# Values estimated by a neural network for known or invented materials

GaN channel with a Ga0.6Ti0.4O1.7 dielectric by ML-r²SCAN with hybrid band edges (remark: a learned potential made the glass; this method failed a lab check) → conduction-band edge of Ga0.6Ti0.4O1.7 above that of GaN 1.17 eV